tetragonal Ga₆PtCa (P4/mmm, no. 123) by ML-r²SCAN -> 650 nm reflectance 56.0 %
monoclinic MnTeO₃ (C2/m, no. 12) by ML-r2SCAN+U -> molecular-field ordering temperature 57 K
tetragonal GeO₂(100)/rhombohedral RbLaO₂(0001) by ML-r2SCAN+rVV10 -> interface dipole Δ 3.38 eV
monoclinic double perovskite MnNiLu₂O₆ by ML-r2SCAN+U -> Debye temperature θD from the average phonon frequency 679 K